{"formula": "solid solution of boron in titanium at a temperature of 850 K", "xc": "ML-r2SCAN", "free energy of grain boundary segregation [eV]": -0.33}
{"formula": "Cd2SeTe(001)–Nb3Os interface", "xc": "ML-r2SCAN", "areal energy density of the interface [J/m^2]": 0.72}
{"formula": "Sc2Co2Ga", "sg": "No. 71", "xc": "ML-r2SCAN", "electrical resistivity at 300 K [μΩ-cm]": 41.4}
{"formula": "1L-HfS2/Nb(110)", "xc": "ML-r2SCAN+rVV10", "work per unit area to rigidly separate the interface [J/m^2]": 2.47}
{"formula": "non-crystalline Zn26Ba24O50", "xc": "ML-r2SCAN+rVV10", "remark": "a learned potential made the glass", "elastic modulus (E) [GPa]": 50.7}
{"formula": "AlSb0.5As0.5/Ga0.625In0.375As heterojunction on a (110) GaSb substrate", "xc": "ML-HSE06 with spin–orbit coupling", "remark": "this method failed a lab check", "conduction band step from AlAs0.5Sb0.5 to In0.375Ga0.625As [eV]": -1.26}
{"formula": "Ba3MgNb2O9(11-20) (P-3m1) on a ZnTe(100) (F-43m) substrate, fit 2", "xc": "ML-r2SCAN+rVV10 with HSE06 band edges", "valence band step from ZnTe to Ba3MgNb2O9 [eV]": -3.11}
{"formula": "NiRh3B3", "sg": "Pnma", "case": "Rh and B on each other's sites, charge: 0", "xc": "ML-r2SCAN", "formation energy of a close antisite pair [eV]": 2.60}
{"formula": "MnO2(100) (P42/mnm) on a La2Zr2O7(110) (Fd-3m) substrate", "xc": "ML-r2SCAN+rVV10 with HSE06 band edges", "valence band step from La2Zr2O7 to MnO2 [eV]": -0.37}
{"formula": "Sc3Al2In10GaN16", "sg": "No. 1", "xc": "ML-r2SCAN+rVV10", "estimated band gap [eV]": 1.27}
{"formula": "CuAu(101) on top of CaSnO3(001)", "xc": "ML-r2SCAN+rVV10 with HSE06 band edges", "Ec − EF at the interface [eV]": 1.07}
{"formula": "non-crystalline Hf15Ta8.6Ti8.3O68.1", "xc": "ML-r2SCAN", "remark": "a learned potential made the glass", "static relative permittivity": 20.8}
{"formula": "RbNpO2(CO3)", "sg": "Pmn21", "case": "at 300 K", "xc": "ML-r2SCAN", "κ_lat without phonon-isotope scattering [W m-1 K-1]": 1.09}
{"formula": "Nb(110) on top of CaMoO4(001)", "xc": "ML-r2SCAN+rVV10 with HSE06 band edges", "Ec − EF at the interface [eV]": 0.56}
{"formula": "ScBaB", "sg": "No. 164", "case": "(0001) face", "xc": "ML-BEEF-vdW, on RPBE's structures", "adsorption energy ΔE_O calculated with the BEEF-vdW functional [eV]": -2.36}
{"formula": "Hf2GaZn", "sg": "No. 11", "xc": "ML-r2SCAN", "plasma frequency [eV]": 4.32}
{"formula": "KTlZrF6", "sg": "P312", "xc": "ML-HSE06", "estimated band gap [eV]": 6.42}
{"formula": "bilayer Cu3Te2O6Br2", "xc": "ML-r2SCAN+rVV10", "remark": "this method failed a lab check", "interlayer separation energy [J/m^2]": 0.272}
{"formula": "CsAsSeO", "sg": "No. 9", "xc": "ML-r2SCAN+rVV10", "estimated band gap [eV]": 2.33}
{"formula": "TaAs2(20-1) (C2/m) contact on SrTiO3(100) (Pm-3m)", "xc": "ML-r2SCAN+rVV10 with HSE06 band edges", "remark": "this method failed a lab check", "Ec − EF at the interface [eV]": 0.55}
{"formula": "Sc4Nb5C4N5", "sg": "No. 164", "xc": "ML-r2SCAN", "compression modulus [GPa]": 268}
{"formula": "Co2Te2Se", "sg": "No. 12", "xc": "ML-r2SCAN+rVV10", "shear elastic modulus [GPa]": 37.4}
{"formula": "Ta2N", "sg": "No. 58", "xc": "ML-HSE06", "estimated band gap [eV]": 0.00}
{"formula": "Mg3ScBi2As3O12", "sg": "Pnma", "xc": "ML-HSE06", "estimated band gap [eV]": 3.78}